Yes — the room-temperature ML-estimated H_V of Gd0.95Y0.05Ru2Si2 is 6.3 GPa.
Yes — the room-temperature ML-estimated H_V of Al₂C is 15.4 GPa.